Formula, Symmetry, Case, Functional, Result
hexagonal PtHf₅Co₆, No. 191, -, ML-DFT-r2SCAN, plasma frequency 2.4 eV
monoclinic Sc₃AlP₄, No. 11, (012) surface, ML-RPBE, adsorption energy of H by RPBE 0.2 eV
MgGaTmSe4, I-4, -, ML-r²SCAN+rVV10, mean lattice thermal conductivity with one isotope of each element at 300 K by the Boltzmann equation in r2SCAN 1.5 W/(m K)
cubic Zr₂AgCu, No. 225, -, ML-DFT-r2SCAN, bulk modulus 120 GPa